Formula; Symmetry; System; Method; Remark; Result
cadmium strontium niobium oxide Cd3SrNb2O9; P6_3/m; -; ML-DFT (r2SCAN); -; estimated energy band gap 3.5 eV
strontium indium oxide Sr3InO; C2/m; Sr–In antisite pair, charge: 0; ML-DFT (r2SCAN); -; total energy change on exchanging the positions of two nearby atoms 3.1 eV
cesium barium fluoride Cs2Ba25F52; P1; -; ML-hybrid DFT (HSE06); -; estimated energy band gap 7.6 eV
YGa7Se8O4; I4/mcm; -; ML-DFT (r2SCAN); -; estimated energy band gap 1.8 eV
C5H4CuN2O5; P2_1; -; ML-r²SCAN+rVV10; without LO-TO splitting; maximum zone-center phonon frequency (no LO-TO splitting) 3552 cm-1
Ni (111)/orthorhombic perovskite-structured LaGaO3 (010); -; -; ML-r²SCAN+rVV10; this method failed a lab check; work of separation 2.3 J/m²
zinc potassium fluoride ZnK2F6; Cmce; -; ML-hybrid DFT (HSE06); -; electronic contribution to the dielectric constant 2.4
barium magnesium oxide BaMg2O3; Immm; (010) facet; ML-DFT (r2SCAN); -; ionization potential (IP) 4.3 eV
amorphous tantalum titanium tungsten bismuth oxide (Ti/(Ta+Ti+W+Bi) = 0.13, W/(Ta+Ti+W+Bi) = 0.09, Bi/(Ta+Ti+W+Bi) = 0.06); -; -; ML-r²SCAN with HSE06's shift; "a learned potential made the glass; this method failed a lab check"; estimated Tauc gap energy E_T 4.3 eV
In0.8125Al0.1875As0.75Sb0.25/In0.8125Al0.1875As0.25P0.75 heterojunction, strained to GaSb (001); -; -; ML-HSE06 + SOC; this method failed a lab check; CBO (In0.8125Al0.1875As0.25P0.75 − In0.8125Al0.1875As0.75Sb0.25) 0.3 eV
gadolinium bismuth telluride GdBiTe3; R3m; -; ML-r²SCAN and r²SCAN+rVV10; -; static dielectric constant 31
LiIn3AlSnSb3; P2_1; -; ML-DFT (r2SCAN); -; electronic contribution to the dielectric constant 16
(012)-oriented Bi2Ge2S7 surface; P1; -; ML-r²SCAN+rVV10; -; ionization potential (IP) 6.1 eV
magnesium aluminum selenide MgAl2Se4; C2/m; -; ML-hybrid DFT (HSE06); -; estimated energy band gap 2.4 eV
PbNiWO6; P-31c; -; ML-r²SCAN+U; -; E_form -1.6 eV per atom
fcc Sn; -; isolated Ru impurity; ML-DFT (r2SCAN); -; heat of solution with respect to the pure elemental solute 1.2 eV
Au (100)/1L ZrSe2 contact; -; -; ML-r²SCAN+rVV10; -; unrelaxed W_sep 0.7 J/m²
Lu4Mn3Al2Se6O6; C2; (20-1) surface; ML-DFT (r2SCAN); -; ionization potential (IP) 5.0 eV
Al0.875Ga0.125As0.75P0.25/AlSb on GaAs(001); -; -; ML-HSE06 + SOC; this method failed a lab check; CBO (AlSb − Al0.875Ga0.125As0.75P0.25) -0.1 eV
intermetallic Mg2GaHf; Pmc2_1; -; ML-DFT (r2SCAN); -; plasma energy 3.7 eV
Nb3W on amorphous SiO2; -; -; ML-DFT (r2SCAN); "a learned potential made the glass; this method failed a lab check"; effective work function 3.9 eV
a-Ba35.6Hf16O10.2N38.3; -; -; ML-r²SCAN with HSE06's shift; "a learned potential made the glass; this method failed a lab check"; estimated Tauc gap energy E_T 2.6 eV
a-La36.8B3.2O60; -; -; ML-r²SCAN+rVV10; a learned potential made the glass; energy of formation from the elements -3.6 eV per atom
Sr2OSe; P-4m2; diffusion of interstitial Sr, ion charge: 2, path: the easiest; ML-HSE06 on a learned potential's paths; -; migration energy barrier 0.7 eV
Ni(001) on ZnTiO3(10−14) (ilmenite structure); -; -; ML-r²SCAN+rVV10 with HSE06 band edges; -; Schottky barrier Φ_n 1.5 eV
amorphous Zr85Mo15 oxide; -; -; ML-r²SCAN with HSE06's shift; "a learned potential made the glass; this method failed a lab check"; estimated Tauc gap energy E_T 4.0 eV
potassium lead iridium oxide K3PbIrO6; R-3c; Re dopant on a K site (ReK), optimal growth conditions for forming the defect; ML-r²SCAN with HSE06 band edges; further charges may be stable; midgap formation energy 4.4 eV
intermetallic PrSn; Pnma; -; ML-DFT (r2SCAN); -; bulk resistivity at room temperature 47 μΩ-cm
β-AlIn0.5Ga0.5O3/β-Al1.5Ga0.5O3 on β-Ga2O3(001); -; -; an ML model of a dielectric-dependent hybrid + SOC; this method failed a lab check; VBO (β-AlIn0.5Ga0.5O3 − β-Al1.5Ga0.5O3) 0.4 eV
POsB4; Pbam; -; ML-DFT (r2SCAN); -; G-modulus 181 GPa
Li3AlGa2Si6O18; C2; -; ML-DFT (r2SCAN); without LO-TO splitting; maximum zone-center phonon frequency (no LO-TO splitting) 1166 cm-1
intermetallic Y2NiIr3; R-3m; -; ML-DFT (r2SCAN); -; bulk resistivity at room temperature 45 μΩ-cm